Q: What does ML-r²SCAN+rVV10 give for monoclinic NbI3Cl (C2/m)?
A: The direction-averaged phonon thermal conductivity of the isotopically pure crystal at 300 K from the Boltzmann transport equation with r2SCAN is 1.44 W/(m K).

Q: What does ML-r²SCAN give for tetragonal Rh2MnF6 (I4/mmm)?
A: The K0 is 107 GPa.

Task: estimate the ML-r²SCAN+rVV10 result for triclinic ScGeBTe5 (P1).
Answer: E_form -0.38 eV per atom

Q: What does ML-r²SCAN+rVV10 with HSE06 band edges give for Pt(111) on LaAlO3(11−20) (rhombohedral perovskite structure)?
A: The φBn is 2.35 eV.